Cs3OI (space group Pm-3m) (300 K) was studied in ML-r2SCAN+rVV10, where its 100 × κC/(κP + κC) equals 17.5.

I12H14Cl2 (space group P2_1/c) was studied in ML-r2SCAN+SOC, where its conduction-band spin splitting Δc equals 0.0 meV.

Within ML-r2SCAN shifted to the HSE06 gap, Na2LiAgSe2 (space group Ibam) is found to have a n (E ∥ c, λ = 589 nm) of 2.46.

Zr4C2S (space group R-3m) was studied in ML-r2SCAN, where its ε2 at 5 eV excluding the intraband (Drude) term equals 9.2.